These calculated values have been blurred a little, so none is exact

[approximate HSE06] 4H-silicon carbide, S dopant on a C site paired with a native C interstitial (S_C–C_i) (remark: S_C–C_i(0) has rearranged away from the named sites; S_C–C_i(-1) has rearranged away from the named sites): transition level above valence band (0/-1) = 3.34 eV